Estimated by a model fitted to DFT

estimated HSE06 predicts that a complex of a single Ti atom replacing Zn and Br substituting for O at nearest-neighbour separation in zincite (ZnO) (remark: shallow levels aren't counted) has a E(+2/+1) − E_VBM of 2.4 eV. estimated HSE06 gives F at a site normally held by O as a nearest neighbour of one K atom in place of a host Si atom in α-quartz SiO2 a binding energy (positive if they attract) (F_O(+1) + K_Si(+1) → F_O–K_Si(+2)) of 1.56 eV.